# Learned estimates of DFT results for known or invented materials (not simulated directly)

## Pt2Sn3 deposited on BP(110)
ML-r2SCAN results
interface energy E_int: 1.62 J/m2

## NiSi2 on 6H-SiC(0001)
ML-r2SCAN results
interface energy E_int: 1.57 J/m2

## Li deposited on AlN(000-1)
ML-r2SCAN results
interface energy E_int: 1.16 J/m2

## ScH2 deposited on CdS(0001)
ML-r2SCAN results
interface energy E_int: -1.38 J/m2